Estimated by a model fitted to DFT

Task: estimate the ML-estimated HSE06 result for Zn at a Ga site next to a vacant Zn site in InGaZnO4 (P2/m) (an ordered alloy).
Answer: pair binding energy for a Fermi level at the conduction band's bottom -0.69 eV

Q: What does estimated r2SCAN give for the Nb_Si-V_Si pair in the -1 charge state in SiC (4H)?
A: The migration enthalpy is 4.35 eV.

Q: What does ML-estimated HSE06 give for the P_O-Ta_Sn complex in rutile SnO2 (P42/mnm)?
A: The energy gain upon P_O(-1) + Ta_Sn(+1) → P_O–Ta_Sn(0) is 0.61 eV.

Task: estimate the estimated HSE06 result for the Sn_Si-Zn_Si pair in alpha-quartz SiO2.
Answer: binding energy, neutral complex from neutral partners 0.56 eV